Approximate values from a learned model for real and hypothetical materials

We ran ML-r2SCAN with HSE06 band edges on the InP(100)/LaPt₅ interface (remark: this method failed a lab check) and found that its electron barrier is 0.34 eV.
We ran ML-r2SCAN with HSE06 band edges on the c-BN(001)/TaRh₃ interface (remark: this method failed a lab check) and found that its electron barrier is 3.33 eV.
We ran ML-r2SCAN with HSE06 band edges on PtSb on 6H-SiC(0001) (remark: this method failed a lab check) and found that its electron barrier is 1.35 eV.
We ran ML-r2SCAN with HSE06 band edges on the GaN(0001)/ScH₂ interface (remark: this method failed a lab check) and found that its electron barrier is 0.62 eV.
We ran ML-r2SCAN with HSE06 band edges on the GaAs(100)/PdBi₂ interface (remark: this method failed a lab check) and found that its electron barrier is 0.74 eV.
We ran ML-r2SCAN with HSE06 band edges on the 6H-SiC(0001)/ScSb interface (remark: this method failed a lab check) and found that its electron barrier is 1.05 eV.
When the N-terminated diamond(111)/K interface is calculated with ML-r2SCAN with HSE06 band edges (remark: this method failed a lab check), the electron barrier is 0.26 eV.
When Ta5Sb4 on Si(110) is calculated with ML-r2SCAN with HSE06 band edges (remark: this method failed a lab check), the electron barrier is 0.50 eV.